Surrogate-model predictions

{"compound": "baddeleyite-type HfO₂", "system": "complex of Y at the Hf position and an interstitial vanadium atom", "method": "ML-estimated HSE06", "pair binding energy (energy cost of separating the pair) for Y_{Hf}⁻ + vanadiumᵢ³⁺ -> (Y_{Hf}-vanadiumᵢ)²⁺ [eV]": 0.92}